Output of a DFT surrogate for real and hypothetical materials (not calculations):

Crystal & Symmetry & Case & Method & Remark & Result \\
\hline
KPS2 & No. 15 & - & ML-r²SCAN, averaged at 300 K, over all directions & - & ⟨mh*⟩ 2.77 m0 \\
Sr2Y3Si2O8F5 & No. 32 & (001)-oriented surface, from the bulk band edges & ML-r2SCAN meta-GGA & - & valence band maximum below the vacuum level 6.29 eV \\
amorphous germanium-antimony-tellurium-selenium (53 at.% Ge, 8 at.% Sb, 24 at.% Te and 15 at.% Se) & - & - & ML-r²SCAN+rVV10 & a learned potential made the glass & per-atom formation energy 0.05 eV per atom \\
Yb3Al21InAu13 & No. 156 & - & ML-r2SCAN meta-GGA & - & ΔHf -0.53 eV per atom \\
amorphous Si91Ti9 oxynitride with 23% N & - & - & an ML model of a learned potential & - & mass per unit volume 2.51 g/cm³ \\
Ca2PdGa & No. 160 & (01-11)-oriented surface & ML-r²SCAN+rVV10 & - & work function 3.00 eV \\
B2Ti2O7/1L MoS2 interface & - & - & ML-r²SCAN with hybrid band edges & a learned potential made the glass; this method failed a lab check & conduction band discontinuity (B2Ti2O7 relative to MoS2) 0.97 eV \\
In0.25Ga0.75As0.1875Sb0.8125/In0.75Al0.25Sb on GaSb(001) & - & - & ML-HSE06 + spin-orbit coupling & this method failed a lab check & Ec(In0.75Al0.25Sb) - Ec(In0.25Ga0.75As0.1875Sb0.8125) 0.44 eV \\
Ba5O4 & No. 216 & - & ML-r²SCAN+rVV10 & - & predicted VBM–CBM gap 0.00 eV \\
NiAl/ZnO (10-10) & - & - & ML-r2SCAN meta-GGA & - & interface energy -0.63 J m-2 \\
zirconium-tantalum-aluminum-silicon amorphous alloy (56 at.% Zr, 27 at.% Ta, 8 at.% Al and 9 at.% Si) & - & - & ML-r2SCAN meta-GGA & a learned potential made the glass & density (d) 8.48 g/cm³ \\
PbCl2-type europous chloride & - & - & ML-HSE06 hybrid DFT & - & high-frequency dielectric constant 3.32 \\
AsRbO3 & No. 9 & - & ML-r²SCAN and r²SCAN+rVV10 & - & static k value 6.00 \\
Cs2MgO2 & No. 12 & - & ML-r²SCAN+U & - & predicted VBM–CBM gap 2.76 eV \\
orthorhombic TiSi (110)/tetragonal InPS4 (100) & - & - & ML-r²SCAN+rVV10 & this method failed a lab check & work per unit area to separate the interface into two free surfaces 1.24 J m-2 \\
Ba10AlInRh4 & R-3m & - & ML-r2SCAN meta-GGA & - & ΔHf -0.26 eV per atom \\
La2MoO6 & No. 15 & (331)-oriented surface & ML-RPBE & - & Ead of C using RPBE 4.23 eV \\
a-La19Si15.7Ti1.8O63.5 & - & - & ML-r2SCAN meta-GGA & a learned potential made the glass & predicted band gap Eg including band-tail states 4.04 eV \\
CuAl3P2Se2 & No. 115 & Mg atom occupying a Cu lattice site (MgCu) & ML-r²SCAN with HSE06 band edges & further charges may be stable & trap level Et − Ev (+1/0) 1.86 eV \\
Li4Y2Mg2Ga & C2/m & - & ML-r²SCAN+rVV10 & - & bulk elastic modulus 33.0 GPa \\
junction between Ba0.5Pb0.5Zr0.25Ti0.75O3 and LaGa0.5Sc0.5O3 on LaScO3(001) & - & - & an ML model of a dielectric-dependent hybrid + spin-orbit coupling & this method failed a lab check & Ec(LaGa0.5Sc0.5O3) - Ec(Ba0.5Pb0.5Zr0.25Ti0.75O3) 3.06 eV \\
tetragonal CuAlS2 (101) on a cubic AlP (110) substrate & - & - & ML-r²SCAN+rVV10 with HSE06 band edges & - & Ev(CuAlS2) - Ev(AlP) 0.09 eV \\
cubic PbF2 (110) on a rhombohedral TlBiS2 (01-12) substrate, fit 2 & - & - & ML-r²SCAN+rVV10 with HSE06 band edges & - & Ev(PbF2) - Ev(TlBiS2) -2.62 eV \\
C8H12ClNO6 & No. 2 & - & ML-HSE06 hybrid DFT & - & predicted VBM–CBM gap 4.71 eV \\
amorphous germanium-tellurium-selenium-sulfur (36 at.% Ge, 26 at.% Te, 12 at.% Se and 26 at.% S) & - & - & ML-r²SCAN+rVV10 & a learned potential made the glass & Young's modulus 21.5 GPa \\
amorphous Si87Al10Sr3 oxynitride with 60% N & - & - & ML-r²SCAN+rVV10 & a learned potential made the glass & density (d) 2.91 g/cm³ \\
amorphous gallium-tellurium (17 at.% Ga and 83 at.% Te) & - & - & ML-r²SCAN+D3 & a learned potential made the glass & predicted E_gap (excl. tail states) 0.90 eV \\
Ba2Mg4Sn3Bi & No. 115 & neutral Bi vacancy defect (VBi), Bi-rich & ML-DFT (PBEsol) & - & formation energy 1.20 eV \\
Ba2NdTaO6 & C2/m & - & ML-r2SCAN meta-GGA & - & high-frequency dielectric constant 4.32 \\
amorphous Mg75Al18La7 oxide & - & - & ML-r2SCAN meta-GGA & a learned potential made the glass & predicted band gap Eg including band-tail states 3.54 eV \\
Cu5InO4 & No. 15 & In self-interstitial (In_i), under the most favorable growth conditions for the defect & ML-r²SCAN with HSE06 band edges & further charges may be stable & formation energy for EF in the middle of the band gap 2.90 eV \\
Ni3Sn4/AlGaAs2 (001) & - & - & ML-r²SCAN with HSE06 band edges & this method failed a lab check & ΦBn 0.98 eV \\